A fitted model's guesses for possibly hypothetical materials:

Calculations on hexagonal La₂Ir₁₂B₇ in P6̄ with ML-DFT (r2SCAN) yield a lowest plasmon of 19.1 eV. With ML-DFT (r2SCAN), we obtain for triclinic Mg₁₀In₂Co₂Sn₅ in P1 a lowest plasmon of 13.1 eV. Calculations on GdZrGe in I4/mmm with ML-DFT (r2SCAN) yield a lowest plasmon of 15.3 eV. Calculations on Ni5InSn4 in P4/mmm with ML-DFT (r2SCAN) yield a lowest plasmon of 14.7 eV. Calculations on tetragonal Ca₄Mn₂SiB₂₀ in P4/mmm with ML-DFT (r2SCAN) yield a lowest plasmon of 18.5 eV. With ML-DFT (r2SCAN), we obtain for La4NiPt3 in Pmm2 a lowest plasmon of 11.4 eV. With ML-DFT (r2SCAN), we obtain for TiCuAu in Pmna a lowest plasmon of 12.1 eV. Calculations on rhombohedral ScRu₂RhGa₄ in R3̄m with ML-DFT (r2SCAN) yield a lowest plasmon of 18.5 eV. Calculations on Pd3NiSb8 in R-3 with ML-DFT (r2SCAN) yield a lowest plasmon of 16.4 eV. With ML-DFT (r2SCAN), we obtain for trigonal Ca₆FeLi in P3̄1c a lowest plasmon of 7.5 eV. Calculations on monoclinic SrAg₃La in Cm with ML-DFT (r2SCAN) yield a lowest plasmon of 9.2 eV. Calculations on tetragonal CaNiGe₃ in I4mm with ML-DFT (r2SCAN) yield a lowest plasmon of 15.6 eV. Calculations on monoclinic CuSc₆Sb₃S₂ in Cm with ML-DFT (r2SCAN) yield a lowest plasmon of 16.6 eV. Calculations on tetragonal SIn₄ in I4/mmm with ML-DFT (r2SCAN) yield a lowest plasmon of 11.7 eV. Calculations on trigonal Sc₃NAu₂ in P3̄m1 with ML-DFT (r2SCAN) yield a lowest plasmon of 12.3 eV. With ML-DFT (r2SCAN), we obtain for tetragonal SmOs₄B₄ in P4₂/n a lowest plasmon of 21.7 eV. Calculations on Ti4V3Fe2Ge6AsP in Pmc21 with ML-DFT (r2SCAN) yield a lowest plasmon of 19.5 eV. With ML-r2SCAN+rVV10, we obtain for La7Ni4Sn5Sb8 in C2/m a lowest plasmon of 13.7 eV. Calculations on monoclinic Ti₂W₃Al₄ in P2₁/c with ML-DFT (r2SCAN) yield a lowest plasmon of 19.4 eV. Calculations on CsZn4Cu8Ag7Rh in I4/mmm with ML-DFT (r2SCAN) yield a lowest plasmon of 8.2 eV. With ML-DFT (r2SCAN), we obtain for orthorhombic Ca₄In₃P in Pmm2 a lowest plasmon of 11.5 eV. Calculations on HfTe2Se2 in C2/m with ML-r2SCAN+rVV10 yield a lowest plasmon of 17.2 eV. Calculations on hexagonal KPd₃Hg₂ in P6/mmm with ML-DFT (r2SCAN) yield a lowest plasmon of 7.0 eV. With ML-DFT (r2SCAN), we obtain for Ca2AgCu4Ge3 in P-4m2 a lowest plasmon of 13.4 eV.